* Ru-Zn-Rh-Al compound RuZnRhAl [Pmmm]: ML-DFT (r2SCAN) ΔHf (incl. SOC) -0.56 eV/atom
* WCu8O14 [Pmc21]: ML-DFT (r2SCAN) net spin moment 0.002 μ_B/atom